ML estimates for possibly hypothetical materials:

ML-DFT-HSE06 run on ScInTe3 in Cmc2_1, Co_Sc (remark: further charges may be stable) finished: acceptor ionization energy (0/-1) = 0.02 eV
ML-DFT-r2SCAN run on Re3MnC in P6_3mc finished: elastic shear modulus = 167 GPa
ML-DFT-r2SCAN run on Tl3Zn2F7 in I4/mmm finished: estimated energy gap = 3.97 eV
an ML model of the study of adsorption in HSE06+D4 (starting from r2SCAN+rVV10's structures) run on Ni5Mg2As in I4/mmm, (114)-oriented surface finished: adsorption energy E_ads of CO calculated using HSE06 with the D4 dispersion correction = -2.44 eV
ML-r2SCAN+rVV10 run on P26O18Cl2N2Pt in P-1 finished: electron effective mass m* = 9.3 m₀
ML-DFT-r2SCAN run on NbBeSb in I-4m2, (112) surface finished: electron work function = 4.33 eV
ML-r2SCAN+rVV10 run on BaLa3Bi2Ir4Au4Se6 in P2_1/m, (012)-oriented surface finished: surface energy σ = 0.92 J/m^2
ML-r2SCAN with HSE06 band edges run on Lu(SeO3)F in P2_1/m, Zr_Lu (remark: further charges may be stable) finished: acceptor ionization energy (0/-1) = 3.91 eV
ML-r2SCANh run on Zn2ZrSiAs4 in I-4 finished: static dielectric constant ε_0 = 14.3
ML-DFT-r2SCAN run on Zr6Pt7Ga16 in Fm-3m finished: elastic shear modulus = 60 GPa
ML-DFT-r2SCAN run on Hf5Ta2Fe5Si4 in Immm, (112) surface finished: electron work function = 4.12 eV
ML-DFT-r2SCAN run on Mn3LaC in Fmm2, (210)-oriented surface finished: electron work function = 3.17 eV